Estimates only: a machine-learned model predicted what each named method would give, and no value below is a calculation or measurement. Some random noise has been added.

Applied to B on the Ge sublattice at an interface site in the TiNiGa (relaxed from COD 1522447)/Ge(110) stack (remark: an idealized interface), ML-r2SCAN gives the minimum segregation energy (interface minus semiconductor interior, at the most favourable site) as about -0.63 eV.
Note that the ML-HSE06 sequential binding energy (energy with which the preformed neutral cluster holds one further neutral interstitial) for the complex formed when the vanadium interstitial joins a monovacancy with two Se substituted in its first shell in Si is about 2.0 eV.
ML-r2SCAN segregation energy (best interface site versus semiconductor bulk, negative values favour pile-up) for substitutional As on the Si site at the Rh2Ge/Si(001) interface (remark: an idealized interface): about -1.6 eV.
The ML-HSE06 value of the pair binding energy (energy of the isolated neutral defects minus that of the neutral pair) for a single B interstitial as a nearest neighbour of interstitial Pt in SiGe, ordered as zinc blende (the real alloy is random) is 1.40 eV.
Within the ML-HSE06 approximation, the pair dissociation energy (energy needed to split the neutral pair into isolated neutral defects) for ZnO (P63mc) with Cr substituting for Zn sitting right next to an empty O lattice site takes the value about -0.1 eV.
Evaluating the binding energy (neutral pair relative to its separate neutral parts, positive if bound) for a pair of adjacent defects in SiGe comprising Al at an interstitial site and Zn at a site normally held by Si with ML-HSE06 gives 2.48 eV.
In the ML-r2SCAN description of the TiAl2 (relaxed from COD 1528043)/Si(110) interface with substitutional In on the Si site (remark: an idealized interface), the segregation energy per atom (most stable interface position minus a position inside the semiconductor) is -1.5 eV.
In ML-HSE06, the interstitial binding energy (relative to the existing neutral cluster and a distant neutral interstitial, positive if bound) associated with the complex formed when the Zn_i defect joins a vacancy decorated with four Se on adjacent substitutional sites in Si is 0.79 eV.
Method: ML-r2SCAN+rVV10; property: film-substrate work of separation (including relaxation, with the impurity remaining on the surface where it is more stable); structure: an overlayer of Cd(0001) on LiNbO3(11-20) (lithium niobate structure) with 1/4 ML of B at the buried interface (remark: this method failed a lab check: a work of adhesion's change between two substrates); value: 0.5 J/m².
Estimated interfacial segregation energy (energy at the preferred interface site, taking the semiconductor interior as zero) for one O atom in an interstitial position in the interfacial region of LaS/Ge(001) (remark: an idealized interface) (ML-r2SCAN): -2.82 eV.
This section concerns Se on a host lattice site at the boundary between Si(110) and a film of Mo (remark: an idealized interface), whose segregation energy in ML-r2SCAN is about -2.7 eV.
For one vanadium atom in an interstitial position added to a monovacancy with three S substituted in its first shell in Si (remark: all defects neutral), the interstitial-to-cluster binding energy expected from ML-HSE06 is about 1.44 eV.
If ML-r2SCAN is used for TiN(001) deposited over 11.8 C atoms per square nanometre on CrB-type VB(101) (remark: not checked against measurements), the resulting work of adhesion (energy per area to part the interface into relaxed surfaces, leaving the impurity where the energy is lower) is 0.87 J/m².
For the total binding energy (neutral cluster relative to all its separate neutral parts, positive if bound) of a vacancy with one Mg and one As on neighbouring lattice sites in silicon, ML-HSE06 yields 4.3 eV.
The neutral-state binding energy for a complex of Zn at an interstitial site and Sb substituting for Hf at nearest-neighbour separation in Hf0.5Zr0.5O2 in hafnia's polar orthorhombic form, with Hf and Zr in alternate (001) planes, according to ML-HSE06, is 1.4 eV.
ML-HSE06 puts the incremental binding energy (separate cluster and interstitial minus the combined complex, all neutral) for the CV cluster in Ge after capturing the Mo interstitial at 4.4 eV.
